Rough figures, taken from calculations and perturbed at random

| formula | case | method | remark | result |
|---|---|---|---|---|
| monoclinic HfO2 | Ba on Hf's site next to Si on Hf's site | approximate HSE06 | the host may rearrange around Ba_Hf–Si_Hf(+1); a lower state of Ba_Hf–Si_Hf(+1) may be missing; the host may rearrange around Ba_Hf–Si_Hf(0) | transition level above valence band (+1/0) 1.04 eV |
| wurtzite GaN | Mn_Ga-Si_Ga pair | approximate HSE06 | - | binding energy (positive if they attract) (Mn_Ga(-1) + Si_Ga(+1) → Mn_Ga–Si_Ga(0)) 0.69 eV |
| sapphire (Al2O3) | missing Al atom beside Si in place of one Al atom | approximate HSE06 | Si_Al–v_Al(+2) can rearrange into a lower defect; the host may rearrange around Si_Al–v_Al(+2); Si_Al–v_Al can rearrange into a lower defect; the host may rearrange around v_Al(+1); v_Al can rearrange into a lower defect | complex binding energy for total charge +2 0.21 eV |
| w-AlN | Sc_Al-Ti_Al pair | approximate HSE06 | - | binding energy (positive if they attract) (Sc_Al(0) + Ti_Al(+1) → Sc_Al–Ti_Al(+1)) 0.22 eV |